Estimates, from a fitted model

For each compound: ML-estimated lattice parameter c [Å]; ML-estimated formation enthalpy [eV per atom]; ML-estimated volume per atom [Å^3]
Ti3SbO2 [P63/mmc]: 11.55, -2.02, 13.7
La0.39Gd0.61 intermetallic [R-3m, rhombohedral]: 19.48, -0.07, 35
PrMg0.95GaSn0.05 intermetallic [P-62m, hexagonal]: 4.918, -0.55, 24
copper mercury gallium telluride (CuHg2GaTe4) [I-4, tetragonal]: 11.64, -0.25, 30
niobium iron selenide (Nb4FeSe8) [P63/mmc, hexagonal]: 12.57, -0.94, 20
La3AgGeS7 [P63, hexagonal]: 5.93, -1.75, 23
scandium vanadium germanide (ScVGe) [I4/mmm, tetragonal]: 9.77, -0.70, 17.2
HoNiZn intermetallic [P-62m, hexagonal]: 3.853, -0.43, 17.9
Ir0.93Co0.07O2 [P42/mnm]: 4.004, -0.87, 10.6
NaAl3Fe6H42S2O38 [R-3, rhombohedral]: 11.81, -1.38, 8.6
K2CuCl4 [I4/mmm]: 14.34, -1.65, 27
europium magnesium arsenide (EuMg2As2) [P-3m1, trigonal]: 7.30, -1.11, 25
silver cobalt tin selenide (Ag2CoSnSe4) [I-4, tetragonal]: 10.81, -0.31, 25
Cu2NiGeSe4 [I-42m, tetragonal]: 10.98, -0.31, 21
Na16Nb2SeN8 [R-3, rhombohedral]: 11.30, -0.55, 16.6
BaCd2Sn2 [I4/mmm]: 13.19, -0.45, 29
BeGeP2 [I-42d, tetragonal]: 10.34, -0.36, 17.4
Sr1.96Ba0.04TlCuO5.24 [P4/mmm, tetragonal]: 10.53, -1.81, 13.7
dysprosium nickel germanide (Dy2Ni7Ge3) [P6/mmm, hexagonal]: 5.87, -0.58, 14.3
Sr2MnBrO2 [R-3m, rhombohedral]: 21.87, -2.59, 19.3
cesium calcium nickel fluoride (CsCa2Ni2F9) [R-3m, rhombohedral]: 16.40, -3.21, 14.6
YIn2 intermetallic [P63/mmc, hexagonal]: 6.42, -0.56, 25
AuFO [R-3, rhombohedral]: 8.66, -0.50, 13.8
zinc rhodium fluoride (ZnRhF6) [R-3, rhombohedral]: 14.21, -2.00, 12.4